crystal, symmetry, method, estimated electronic band gap [eV]
Al4GeO8, P-4m2, ML-r²SCAN, 4.54
Ba₆SbAs₂P, "P2₁/c, No. 14", ML-r2SCAN+rVV10, 1.02
Y₄Mn₆GeIrAu₈, "R3̄m, No. 166", ML-r²SCAN, 0.00
RbBaBr3, P-1, ML-TASK, 6.56
Ga₂InMg₆, "Immm, No. 71", ML-r²SCAN, 0.00
Ni₂₇Cu₃Ga₁₃Mg₃Hf₆, "C222₁, No. 20", ML-r²SCAN, 0.00
Cr₂In₂SnO₈, "P2₁/c, No. 14", ML-r2SCAN+rVV10, 1.50
CsPbInBr4, P1, ML-r2SCAN+rVV10, 2.36